Surrogate-model predictions

surrogate r2SCAN gives Te migration by the vacancy mechanism in Ge (Fd-3m) (diamond-cubic, on Ge's site, paired with a vacancy of Ge, charge 0) a migration barrier of 1.1 eV.

surrogate r2SCAN predicts that As_C–V_C pair, q = +1 in SiC (4H) has an activation energy for migration of 5.02 eV.

ML-predicted r2SCAN predicts that the K_Ca-V_Ca pair in charge state -3 in CaF2 (Fm-3m) (fluorite-type) has a long-range migration barrier of 2.36 eV.

ML-r2SCAN predicts that interstitial W with charge +2 in zinc-blende ZnS has a hopping barrier for long-range diffusion of 1.07 eV.